Tm2Si2O7 (P-1) by ML-r2SCAN with spin–orbit coupling -> valence spin splitting coefficient α 0.000 eV Å
P63/mmc Ti2AlC(0001) on P63/mmc BN(0001) by ML-r2SCAN+rVV10 -> interface dipole 1.8 eV
Al5Sn2Te (I4/mcm) by ML-r²SCAN -> bulk over shear modulus 3.7
Y2Rh3AuGa4 (P-4m2) by ML-r²SCAN -> elastic constant (C11) 144 GPa